Estimates, from a fitted model

# ML-estimated band gap [eV]; ML-estimated ε_∞; ML-estimated melting temperature [K]
K₂In₃NaSe₆ (potassium indium sodium selenide) is 2.53 5.1 1000
Cs₀.₄Ag₁.₆O (cesium silver oxide) is 1.85 4.84 960
CuAuS4 is 0.94 10.4 940
K7In3Se2O14 is 3.52 2.85 1200
CaTl2BiBrO5 is 2.39 4.67 1200
SrHgSnSe₄ (strontium mercury tin selenide) is 2.06 6.7 1100
BaLi2WS4 is 1.69 5.4 1400
CsErGe2O6 is 4.99 3.02 1600
Na₂CdH₄ (sodium cadmium hydride) is 4.02 3.36 550
KBaCO₃Cl is 6.11 2.65 1200
Bi2GdO2.8S1.2Cl is 1.94 6.3 1400
Cs₀.₉Rb₀.₁H (cesium rubidium hydride) is 4.15 3.06 660
Li₁.₂₅Na₀.₇₅Ti₆O₁₃ (lithium sodium titanium oxide) is 3.47 4.39 1600
Ag2GaOsO6 is 1.02 7.9 1000
RbAlW2O8 is 4.76 2.98 1400
Cs₂SnI₀.₈₇Br₅.₁₃ is 2.27 3.52 790
Ba₄NaInSe₆ (barium sodium indium selenide) is 2.56 5.4 1500
As0.5Mg3P1.5 is 1.57 7.2 1700
Al₀.₇₈In₀.₂₂P (aluminum indium phosphide) is 2.40 7.7 1900
EuPSe₂O₈ is 3.05 3.50 1000
BeHg2PI3 is 2.22 6.2 660
RbTmCdTe₃ (rubidium thulium cadmium telluride) is 1.78 6.3 1300
In8.35Bi17.65S38 is 1.31 10.6 1100
Y₂Co₀.₉₅Zn₀.₀₅MnO₆ (#14) is 1.45 5.3 1900
CsCd₄Al₅Te₁₁.₉₉Se₀.₀₁ is 2.23 6.6 1100
AlZn₂AsO₅ is 4.51 3.10 1400
Ag₂HgSiTe₄ (#121) is 0.81 10.5 910
SrCr₃As₃RuO₁₅ is 2.02 3.83 1500
Ba₃SmRu₂S₉ (barium samarium ruthenium sulfide) is 0.67 7.4 1500
Cu₃Cd₂In₃Se₇.₉₂S₀.₀₈ is 1.27 7.6 1200
Tl₆Cu(TeS₅)₂ is 1.15 8.6 740
La3PrS6 is 2.29 6.7 1900